crystal & symmetry & system & theory & remark & result \\
\hline
KGa(100) [Fd-3m] grown on cubic Ca$_3$SnO(100) & - & - & ML-r2SCAN+rVV10 & this method failed a lab check & work per unit area to separate the interface into two free surfaces 0.83 J/m2 \\
Ag$_2$Se$_2$Sr & I4$_1$/amd, no. 141 & - & ML-r²SCAN & - & m$_h$ 0.84 m_0 \\
MoSSe monolayer (Se side down) contacted by TiC(100) & - & - & ML-r2SCAN+rVV10 & - & unrelaxed W$_{sep}$ 0.45 J/m2 \\
KGeB3 & Cmcm & (130) surface & ML-r²SCAN & - & IP 3.26 eV \\